Machine-learning estimates, not calculations

Task: estimate the ML-estimated HSE06 result for F on O's site next to interstitial Cr in polar orthorhombic HfO2 (remark: shallow levels aren't counted).
Answer: (0/-1) level measured from the valence band maximum 5.01 eV

Task: estimate the ML-predicted HSE06 result for Cu at a site normally held by Ga with a single Li atom replacing Ga as its nearest neighbour in wurtzite GaN (remark: shallow levels aren't counted).
Answer: -2/-3 charge-state transition energy above the VBM 1.8 eV

Task: estimate the ML-predicted HSE06 result for an extra, interstitial Co atom beside a Nb_Al substitution in α-Al2O3 (remark: shallow levels aren't counted).
Answer: +2/+1 charge-state transition energy above the VBM 4.33 eV

Task: estimate the estimated HSE06 result for an iron interstitial paired with a potassium interstitial in diamond cubic Si (remark: shallow levels aren't counted).
Answer: +2/+1 level, VBM-referenced 0.35 eV

Q: What does ML-HSE06 give for a nearest-neighbor pair of interstitial K and substitutional F on the C sublattice in 4H-SiC (remark: shallow levels aren't counted)?
A: The +4/+3 level, VBM-referenced is 0.36 eV.

Q: What does ML-estimated HSE06 give for B on Al's site next to interstitial Mn in wurtzite AlN (remark: shallow levels aren't counted)?
A: The +1/0 level, VBM-referenced is 3.58 eV.